Estimates for ideal, clean interfaces

Within ML-r²SCAN+rVV10, hexagonal MnBi(10-10) grown on cubic C(111) (remark: this method failed a lab check: work of separation) is found to have a work of interfacial separation of 2.91 J/m2.

Within ML-r²SCAN+rVV10, body-centered cubic Mo(110) grown on rhombohedral HgIn(10-14) is found to have a work of interfacial separation of 2.56 J/m2.